Estimates, from a fitted model

Columns: ML-estimated band gap [eV]; ML-estimated volume per atom [Å³ per atom]; ML-estimated heat of formation [eV/atom]
AlBi4Te7 is 0.30, 32.6, -0.27
Ba0.84Sn0.16Se0.9S0.1 is 2.25, 33.2, -2.0
SnS0.27Se0.73 is 0.92, 26.0, -0.48
KMnC2 is 2.13, 17.51, 0.11
Te3H4OI6 is 1.67, 28.8, -0.25
Sr5Se6Zn is 3.06, 28.5, -2.0
Ca2MgTeO6 is 4.30, 11.65, -2.7
Cs2Sn0.91In0.1I5.9 is 1.21, 44.5, -1.1